Machine-learning estimates for known or invented materials (not simulated directly).

[ML-HSE06 with spin–orbit coupling] Si0.375Ge0.625/Si0.09375Ge0.90625 interface, strained to Si0.5Ge0.5 (001) (remark: this method failed a lab check): conduction-band edge of Si0.09375Ge0.90625 above that of Si0.375Ge0.625 = 0.12 eV
[ML-HSE06 with spin–orbit coupling] Hg0.375Mg0.625S/In0.5625Ga0.4375P interface, strained to GaAs (001) (remark: this method failed a lab check): conduction-band edge of In0.5625Ga0.4375P above that of Hg0.375Mg0.625S = 0.51 eV
[ML-HSE06 with spin–orbit coupling] Al0.1875Ga0.8125N/In0.125Ga0.875N interface, strained to Al0.625Ga0.375N (10−10) (remark: this method failed a lab check): conduction-band edge of In0.125Ga0.875N above that of Al0.1875Ga0.8125N = -0.55 eV
[ML-HSE06 with spin–orbit coupling] In0.625Ga0.375As/Al0.0625Ga0.9375As interface, strained to In0.25Ga0.75As (001) (remark: this method failed a lab check): conduction-band edge of Al0.0625Ga0.9375As above that of In0.625Ga0.375As = 0.42 eV
[ML-HSE06 with spin–orbit coupling] GaAs0.8125P0.1875/Al0.625Ga0.375P on GaAs(001) (remark: this method failed a lab check): conduction-band edge of Al0.625Ga0.375P above that of GaAs0.8125P0.1875 = -0.26 eV
[ML-HSE06 with spin–orbit coupling] Al0.5Ga0.5Sb/GaP0.75Sb0.25 interface, strained to InAs (110) (remark: this method failed a lab check): conduction-band edge of GaP0.75Sb0.25 above that of Al0.5Ga0.5Sb = -0.90 eV
[ML-HSE06 with spin–orbit coupling] In0.1875Al0.375Ga0.4375Sb/In0.25Al0.75As0.5625Sb0.4375 interface, strained to InP (001) (remark: this method failed a lab check): conduction-band edge of In0.25Al0.75As0.5625Sb0.4375 above that of In0.1875Al0.375Ga0.4375Sb = 0.06 eV
[ML-HSE06 with spin–orbit coupling] In0.25Ga0.75As0.6875Sb0.3125/In0.4375Ga0.5625As0.375Sb0.625 interface, strained to In0.875Al0.125As (001) (remark: this method failed a lab check): conduction-band edge of In0.4375Ga0.5625As0.375Sb0.625 above that of In0.25Ga0.75As0.6875Sb0.3125 = 0.19 eV
[ML-HSE06 with spin–orbit coupling] Zn0.8125Cd0.1875Se0.3125Te0.6875/GaAs0.0625Sb0.9375 interface, strained to InP (001) (remark: this method failed a lab check): conduction-band edge of GaAs0.0625Sb0.9375 above that of Zn0.8125Cd0.1875Se0.3125Te0.6875 = -0.02 eV
[ML-HSE06 with spin–orbit coupling] InP0.625Sb0.375/In0.375Al0.5Ga0.125As0.5Sb0.5 interface, strained to AlSb (001) (remark: this method failed a lab check): conduction-band edge of In0.375Al0.5Ga0.125As0.5Sb0.5 above that of InP0.625Sb0.375 = 0.44 eV
[ML-HSE06 with spin–orbit coupling] Al0.25Ga0.75P/Al0.1875Ga0.8125P on InP(001) (remark: this method failed a lab check): conduction-band edge of Al0.1875Ga0.8125P above that of Al0.25Ga0.75P = 0.00 eV
[ML-HSE06 with spin–orbit coupling] Mg0.25Zn0.75O/In0.25Ga0.75N interface, strained to Al0.625Ga0.375N (10−10) (remark: this method failed a lab check): conduction-band edge of In0.25Ga0.75N above that of Mg0.25Zn0.75O = -0.58 eV